* La12Ta2Se9N10 (P-31m, no. 162): ML-DFT-r2SCAN electronic contribution to the dielectric constant 7.58
* SrSi2 (P-3m1, no. 164): ML-DFT-r2SCAN enthalpy of formation -0.39 eV/atom
* RuWMo4 (R-3m, no. 166): ML-DFT-r2SCAN plasma energy ħω_p 6.41 eV
* K3Ga2(PO4)3 (Pna2_1, no. 33): ML-DFT-HSE06 estimated energy gap 6.16 eV
* a-Hf2Sm2O7/4H-SiC: ML-r2SCAN with hybrid band edges (remark: a learned potential made the glass; this method failed a lab check; 4f levels left out) ΔEc (Hf2Sm2O7 relative to 4H-SiC) 0.39 eV
* YScTa2Ti2O12 (P-1, no. 2): ML-r2SCAN+U bulk modulus 173 GPa
* RbCe(CO3)(AsO4) (P2_1, no. 4): ML-DFT-HSE06 estimated energy gap 3.18 eV
* Mg6Ge2Si (Immm, no. 71), neutral Mg monovacancy (V_Mg), μ_Mg at the Mg-rich limit: ML-DFT-r2SCAN defect formation enthalpy ΔHf 1.43 eV